# Estimates from a network trained on simulations for possibly hypothetical materials

Crystal, Symmetry, Theory, Cohesive energy [eV per atom]
GdYTiNb2PtO12, P-1, ML-r²SCAN, 6.54